Surrogate-model predictions

Crystal  Method  Remark  Work of separation [J/m²]
Zr2Si(101)/hexagonal CdS(10-10)  estimated r²SCAN+rVV10  this method failed a lab check: work of separation  1.77
Fm-3m Pt(111) on R-3m SnSb2Te4(0001)  estimated r²SCAN+rVV10  this method failed a lab check: work of separation  1.66